Output of a DFT surrogate (not simulated directly):

ML-r2SCAN predicts that Mg2Co2Ga in P4/mbm has a bulk resistivity at room temperature of 35.9 μΩ-cm. ML-r2SCAN+rVV10 predicts that a neutral missing S atom in KNdS2 in R-3m (sulfur-rich environment) has a formation enthalpy of 5.12 eV. ML-r2SCAN predicts that amorphous Ge35Te65 (remark: a learned potential made the glass) has a total dielectric constant (electronic + ionic) of 28.9. ML-r2SCAN+U+rVV10 predicts that KFe2Br6 in C2 has a hole eff. mass of 19.6 m₀. ML-HSE06 predicts that Th8Bi7As in I-4 has a predicted E_gap of 0.00 eV. ML-r2SCAN predicts that a neutral missing vanadium atom in strontium metavanadate in C222 (vanadium-rich environment) has a formation enthalpy of 11.60 eV. ML-r2SCAN+rVV10 gives F-43m ZnS(110) on Fd-3m Ge(100), fit 3 (remark: this method failed a lab check) a work of separation of 0.80 J m⁻². ML-r2SCAN predicts that ScCo on InAlAs2(001) has an interface energy per unit area of -0.03 J m⁻². ML-r2SCAN gives Zr4Rh3Sn in R-3m a predicted E_gap of 0.00 eV. ML-HSE06+SOC gives the interface of Ga0.0625Al0.9375As0.25Sb0.75 with InSb, pseudomorphic on GaSb(001) (remark: this method failed a lab check) a conduction band offset ΔEc (positive if lower in Ga0.0625Al0.9375As0.25Sb0.75) of -0.47 eV. ML-r2SCAN+rVV10 predicts that the sulfur trioxide trimer(100) surface in Pna21 has a surface energy per unit area of 0.12 J m⁻². ML-r2SCAN gives amorphous Si56Ta30Y14 oxynitride with 17% N (remark: a learned potential made the glass) a formation energy per atom of -2.68 eV atom⁻¹.